interface between HfLa and a-HfO2, interfacial oxygen 7 nm⁻² by ML-r²SCAN (remark: a learned potential made the glass) → unrelaxed work of separation 3.25 J/m²
interface between crystalline Nb3HfN4 and a-ZrO2 by ML-r²SCAN (remark: a learned potential made the glass) → unrelaxed work of separation 2.34 J/m²
interface between Nb3Y and a-HfO2 by ML-r²SCAN (remark: a learned potential made the glass) → unrelaxed work of separation 3.32 J/m²
interface between Sr3Mo and a-ZrO2 by ML-r²SCAN (remark: a learned potential made the glass) → unrelaxed work of separation 3.12 J/m²
interface between crystalline HfTa and a-Al2O3 by ML-r²SCAN (remark: a learned potential made the glass) → unrelaxed work of separation 3.80 J/m²
HfPb on amorphous Al2O3 by ML-r²SCAN (remark: a learned potential made the glass) → unrelaxed work of separation 0.69 J/m²
interface between crystalline CaRu and a-Al2O3, interfacial oxygen 2 nm⁻² by ML-r²SCAN (remark: a learned potential made the glass) → unrelaxed work of separation 3.00 J/m²
interface between Ta3Bi and a-Al2O3 by ML-r²SCAN (remark: a learned potential made the glass) → unrelaxed work of separation 0.48 J/m²